# Predictions of a model fitted to DFT for known or invented materials (not first-principles results)

According to ML-r2SCAN+rVV10, a-As0.24Te0.27Se0.49 (remark: a learned potential made the glass) has a formation energy of 0.04 eV/atom.
At the ML model of a learned potential level, amorphous Ga16As2Se82 shows a density (d) of 4.30 g/cm^3.
According to ML-r2SCAN meta-GGA, hexagonal Sc3Nb2Mg3 (No. 193) has a shear modulus G of 29.7 GPa.
According to ML-r2SCAN meta-GGA, amorphous Se52Sr48 oxynitride with 19% N (remark: a learned potential made the glass) has a predicted band gap including tail states of 2.69 eV.